Estimates from a network trained on simulations for real and hypothetical materials:

With ML-DFT (r2SCAN), we obtain for Ga3Sc5Zn (P6_3/mcm, No. 193) an estimated E_g of 0.00 eV.

Calculations on Ag2Pt3Zr (P-3m1, No. 164) with ML-DFT (r2SCAN) yield an estimated E_g of 0.00 eV.

Calculations on Cr7H20C7O10 (Fmmm) with ML-r2SCAN+rVV10 yield an estimated E_g of 0.97 eV.

With ML-DFT (r2SCAN), we obtain for PtRh4Zn (P3, No. 143) an estimated E_g of 0.00 eV.